Estimated by a model fitted to DFT

{"formula": "monoclinic ZrO2", "sg": "P2_1/c, no. 14", "case": "Lu_{Zr}–Sc_{Zr} center", "xc": "ML-estimated HSE06 hybrid DFT", "remark": "shallow levels aren't counted", "(0/2−) defect level above the top of the valence band [eV]": 1.13}
{"formula": "monoclinic HfZrO4", "sg": "Pc, no. 7", "case": "H_{i}–Mn_{i} center, ordered alloy", "xc": "surrogate HSE06 hybrid DFT", "remark": "shallow levels aren't counted", "(2+/1+) defect level above the top of the valence band [eV]": 3.44}
{"formula": "2H-AlN", "case": "Sr_{Al}–V_{Al} center", "xc": "estimated HSE06 hybrid DFT", "pair binding energy (neutral pair from neutral constituents, energy released on pairing) [eV]": 2.05}
{"formula": "α-Al2O3", "sg": "R-3c", "case": "P on Al's site next to interstitial Cr", "xc": "estimated HSE06 hybrid DFT", "remark": "shallow levels aren't counted", "(5+/4+) defect level below the bottom of the conduction band [eV]": 7.17}
{"formula": "monoclinic HfO2", "case": "Cu_{Hf}–Mn_{i} center", "xc": "ML-predicted HSE06 hybrid DFT", "pair binding energy ((Cu_{Hf}–Mn_{i}) (q = +4) formed from Cu_{Hf} (q = 0) + Mn_{i} (q = +4), energy released on pairing) [eV]": 2.15}
{"formula": "4H-SiC", "case": "Ti_{Si}–C_{i} center", "xc": "ML-HSE06 hybrid DFT", "pair binding energy (Fermi energy at the valence band edge, energy released on pairing) [eV]": 0.91}
{"formula": "rhombohedral YOF", "sg": "R-3m, no. 166", "case": "S interstitial migration, -2 charge state", "xc": "surrogate r2SCAN meta-GGA", "migration barrier [eV]": 1.77}
{"formula": "rutile GeO2", "sg": "P4_2/mnm, no. 136", "case": "As_{Ge}–K_{i} center", "xc": "estimated HSE06 hybrid DFT", "pair binding energy (Fermi energy at the conduction band edge, energy released on pairing) [eV]": 0.82}